These calculated values have been blurred a little, so none is exact

crystal; space group; system; method; remark; result
rutile titanium(IV) oxide; -; diffusion of titanium-site tungsten via titanium vacancies, charge state -2; approximate DFT (r2SCAN); -; migration energy barrier along the [0 0 1] direction 2.1 eV
β-Ga2O3; C2/m; C on O's site next to interstitial H; approximate hybrid DFT (HSE06); -; E(3+/+) - E_VBM 2.2 eV
zinc-blende indium monophosphide; F-43m, no. 216; (Cd_In + O_P) complex; approximate hybrid DFT (HSE06); -; binding energy of the complex for Cd_In^{-} + O_P^{+} -> (Cd_In–O_P)^{0} (positive = bound) 0.69 eV
diamond (carbon); -; (B_C + O_C) complex; approximate hybrid DFT (HSE06); -; E(+/0) - E_VBM 1.11 eV
zircon-type hafnium(IV) silicate; -; (F_O + H_i) complex; approximate hybrid DFT (HSE06); -; binding energy of the complex for F_O^{+} + H_i^{-} -> (F_O–H_i)^{0} (positive = bound) 1.37 eV
wurtzite aluminium nitride; P63mc, no. 186; (Hf_Al + Ti_Al) complex; approximate hybrid DFT (HSE06); -; E(+/0) - E_VBM 4.13 eV
diamond-cubic elemental silicon; -; diffusion of silicon-site carbon via silicon vacancies, charge state 0, unpaired electrons: 2; approximate DFT (r2SCAN); "If the spin changes on the way, to 0 unpaired electrons, the barrier in r2SCAN could be as low as 2.46 eV; If the spin changes on the way, to 0 unpaired electrons, the barrier in HSE06 could be as low as 2.37 eV"; Em (3D) 2.74 eV
monoclinic HfZrO4 (hafnium zirconate); Pc, no. 7; (Mg_Hf + Ta_Hf) complex, atomically ordered alloy; approximate hybrid DFT (HSE06); the host may rearrange around Mg_Hf–Ta_Hf(+1); E_CBM - E(+/0) 4.77 eV
3C-carborundum; F-43m, no. 216; (Al_Si + B_C) complex; approximate hybrid DFT (HSE06); -; E(-/2-) - E_VBM 2.09 eV
A-lanthanum sesquioxide; -; C_O defect; approximate hybrid DFT (HSE06); -; E(0/-) - E_VBM 3.29 eV
corundum (aluminum(III) oxide); -; (C_Al + Ca_Al) complex; approximate hybrid DFT (HSE06); "C_Al–Ca_Al(-6) can rearrange into a lower defect; C_Al–Ca_Al(-6) has rearranged away from the named sites; the host may rearrange around C_Al–Ca_Al(-6); C_Al–Ca_Al(-6) may not be converged; the host may rearrange around C_Al(-3)"; binding energy of the complex for Fermi level at the conduction band minimum (positive = bound) 0.83 eV
monoclinic ZrO2; P21/c; C on O's site next to N on O's site; approximate hybrid DFT (HSE06); a level of C_O–N_O may be missing; E(2+/+) - E_VBM 3.34 eV